Estimates, from a fitted model

For each compound: ML-estimated direct gap [eV]; ML-estimated bulk modulus [GPa]
HfS2Br12: 2.7, 9.4
Mg10Ti3O16: 4.8, 139
Ga0.6Rh0.4N: 1.7, 219
sodium zirconium oxide: 5.6, 82
Ba3Na3GaP4: 1.3, 37.4
Li3Si3Sn0.5Ag1.5: 1.1, 58
Cs2AgBiI5Br: 2.1, 19.1
Ca3Al3N5 [P-1]: 4.1, 127